Machine-learning estimates for possibly hypothetical materials.

Calculations on a (2 0 1)-oriented surface of LiNbMg₆ (P4/mmm, tetragonal) with ML-r²SCAN yield an electron work function of 3.62 eV.
Calculations on a (1 0 0)-oriented surface of GdZn₂In (Cmmm, orthorhombic) with ML-r²SCAN yield an electron work function of 3.93 eV.